Surrogate-model predictions

estimated HSE gives the N–Sn complex (N_C–Sn_Si) in 4H-SiC an association energy (Fermi level in the middle of the gap, > 0 is attractive) of 0.15 eV.
estimated HSE predicts that the Sn–Ni complex (Sn_C–Ni_i) in cubic diamond (C) has an association energy (Sn_C[0] + Ni_i[0] → (Sn_C–Ni_i)[0], > 0 is attractive) of 0.55 eV.
estimated HSE predicts that the Mg–Ta complex (Mg_Ga–Ta_In) in CuAu-I ordered In0.5Ga0.5As (an ordered alloy) has an association energy (Fermi level in the middle of the gap, > 0 is attractive) of 0.51 eV.
ML-HSE predicts that the Si–W complex (Si_Hf–W_Hf) in polar orthorhombic HfO2 in Pca21, #29 has an association energy (Si_Hf[2-] + W_Hf[4-] → (Si_Hf–W_Hf)[6-], > 0 is attractive) of -0.66 eV.
surrogate HSE predicts that the Cr–Pt complex (Cr_Si–Pt_Si) in diamond cubic Si in Fd-3m, #227 has an association energy (Cr_Si[0] + Pt_Si[-] → (Cr_Si–Pt_Si)[-], > 0 is attractive) of 0.89 eV.
surrogate HSE gives the Al–I complex (Al_Zn–I_Se) in sphalerite ZnSe an association energy (Al_Zn[+] + I_Se[+] → (Al_Zn–I_Se)[2+], > 0 is attractive) of -0.47 eV.
ML-predicted HSE predicts that the Cl–Si complex (Cl_Te–Si_Te) in sphalerite-type CdTe has an association energy (neutral defects, > 0 is attractive) of 0.76 eV.
surrogate HSE predicts that the Na–Sb complex (Na_Ga–Sb_Ga) in alpha-GaN has an association energy (neutral defects, > 0 is attractive) of 6.49 eV.
ML-estimated HSE gives the Mg–P complex (Mg_In–P_Zn) in monoclinic InGaZnO4 in P2/m, #10 (an ordered alloy) an association energy (neutral defects, > 0 is attractive) of 2.91 eV.
estimated HSE gives the Sb–Te complex (Sb_Al–Te_As) in zinc-blende AlAs in F-43m, #216 an association energy (Sb_Al[+] + Te_As[+] → (Sb_Al–Te_As)[2+], > 0 is attractive) of -0.38 eV.
ML-estimated HSE predicts that the Fe–O complex (Fe_Al–O_i) in alpha-Al2O3 has an association energy (Fe_Al[-] + O_i[0] → (Fe_Al–O_i)[-], > 0 is attractive) of 0.83 eV.
ML-HSE predicts that the Ge–H complex (Ge_In–H_i) in cubic InP in F-43m, #216 has an association energy (Ge_In[+] + H_i[+] → (Ge_In–H_i)[2+], > 0 is attractive) of -0.19 eV.
estimated HSE gives the S–O complex (S_O–O_i) in beta-Ga2O3 in C2/m, #12 an association energy (S_O[0] + O_i[0] → (S_O–O_i)[0], > 0 is attractive) of 0.58 eV.
surrogate HSE gives the Al–Br complex (Al_Si–Br_O) in low quartz (SiO2) an association energy (Fermi level at the valence band maximum, > 0 is attractive) of 1.13 eV.
ML-predicted HSE gives the P–F complex (P_O–F_i) in cubic Sc2O3 an association energy (P_O[+] + F_i[-] → (P_O–F_i)[0], > 0 is attractive) of 1.57 eV.
ML-predicted HSE predicts that the C–N complex (C_Se–N_Se) in 2H-WSe2 in P63/mmc, #194 has an association energy (neutral defects, > 0 is attractive) of 0.34 eV.
estimated HSE gives the Al–N complex (Al_Ge–N_i) in Ge-I an association energy (neutral defects, > 0 is attractive) of 1.32 eV.
estimated HSE predicts that the Se–Li complex (Se_As–Li_i) in zinc-blende GaAs has an association energy (Se_As[+] + Li_i[+] + 2 e⁻ → (Se_As–Li_i)[0], > 0 is attractive) of -0.12 eV.
ML-predicted HSE predicts that O on Si's site next to Sr on Si's site in HfSiO4 in I41/amd has an association energy (O_Si[2+] + Sr_Si[+] → (O_Si–Sr_Si)[3+], > 0 is attractive) of 1.06 eV.
ML-estimated HSE gives As on B's site next to Zn on B's site in cubic BAs in F-43m an association energy (neutral defects, > 0 is attractive) of 1.77 eV.
ML-predicted HSE predicts that the Nb–F complex (Nb_Ca–F_i) in fluorite CaF2 has an association energy (Fermi level in the middle of the gap, > 0 is attractive) of 0.89 eV.
ML-HSE gives a complex of substitutional Na on the Y site and the vanadium interstitial in cubic Y2O3 in Ia-3, #206 an association energy (Na_Y[2-] + vanadium_i[0] → (Na_Y–vanadium_i)[2-], > 0 is attractive) of 0.38 eV.
estimated HSE gives the Cd–H complex (Cd_Ge–H_i) in rutile GeO2 an association energy (Cd_Ge[0] + H_i[+] → (Cd_Ge–H_i)[+], > 0 is attractive) of 0.57 eV.
surrogate HSE gives the Nb–Ni complex (Nb_Mo–Ni_Mo) in 2H-MoS2 in P63/mmc, #194 an association energy (Nb_Mo[-] + Ni_Mo[0] → (Nb_Mo–Ni_Mo)[-], > 0 is attractive) of -0.04 eV.